Values estimated by a neural network for materials that may not exist (not first-principles results)

## melt-quenched amorphous Sc<sub>2</sub>O<sub>3</sub>–HfO<sub>2</sub>–ZrO<sub>2</sub>–Al<sub>2</sub>O<sub>3</sub> (24.7 mol% Sc<sub>2</sub>O<sub>3</sub>, 44 mol% HfO<sub>2</sub>, 22.7 mol% ZrO<sub>2</sub>, 8.7 mol% Al<sub>2</sub>O<sub>3</sub>)
ML-DFT (r2SCAN) results
remark: a learned potential made the glass
dielectric constant κ (static): 19.3

## melt-quenched amorphous Se<sub>46</sub>In<sub>28</sub>Ge<sub>26</sub>
ML-DFT (r2SCAN) results
remark: a learned potential made the glass
dielectric constant κ (static): 24.8

## melt-quenched amorphous HfO<sub>2</sub>–P<sub>2</sub>O<sub>5</sub>–TiO<sub>2</sub> (58.3 mol% HfO<sub>2</sub>, 14.3 mol% P<sub>2</sub>O<sub>5</sub>, 27.4 mol% TiO<sub>2</sub>)
ML-DFT (r2SCAN) results
remark: a learned potential made the glass
dielectric constant κ (static): 14.4

## melt-quenched amorphous Si<sub>0.79</sub>Al<sub>0.13</sub>Sr<sub>0.08</sub>O<sub>1.33</sub>N<sub>0.35</sub>
ML-DFT (r2SCAN) results
remark: a learned potential made the glass
dielectric constant κ (static): 6.06

## melt-quenched amorphous Al<sub>0.83</sub>Zr<sub>0.09</sub>Si<sub>0.08</sub>O<sub>1.38</sub>N<sub>0.14</sub>
ML-DFT (r2SCAN) results
remark: a learned potential made the glass
dielectric constant κ (static): 9.6

## amorphous Na78Mo22 oxide
ML-DFT (r2SCAN) results
remark: a learned potential made the glass
dielectric constant κ (static): 9.2

## melt-quenched amorphous TeO<sub>2</sub>–SiO<sub>2</sub>–ZnO (54 mol% TeO<sub>2</sub>, 31 mol% SiO<sub>2</sub>, 15 mol% ZnO)
ML-DFT (r2SCAN) results
remark: a learned potential made the glass
dielectric constant κ (static): 12.6

## amorphous Ti46Hf30Al12B12 oxide
ML-DFT (r2SCAN) results
remark: a learned potential made the glass
dielectric constant κ (static): 19.1